Output of a DFT surrogate for known or invented materials (not calculations)

crystal, space group, theory, largest gap in the vibrational density of states (VDOS) [cm⁻¹]
cubic MnZn7, #225, ML-DFT (r2SCAN), 0